Neural-network predictions for real and hypothetical materials (not calculations)

| Formula | Space group | Method | Absorptive part of the interband relative permittivity at 0.75 eV |
|---|---|---|---|
| Y$_2$Pt$_3$PGa$_4$ | P$\bar{4}$m2, tetragonal | ML-r2SCAN meta-GGA | 45.3 |